Zr14Sc2V3Te3Se16 in I4 by ML-r²SCAN -> bulk modulus 86 GPa
tetragonal In2SnTe4 in P4/nnc by ML-r²SCAN+rVV10 -> C33 43 GPa